{"formula": "orthorhombic La2KHO3", "sg": "#71", "xc": "ML-DFT (r2SCAN)", "vibrational Helmholtz energy A_vib at 100 K [meV/atom]": 56.4}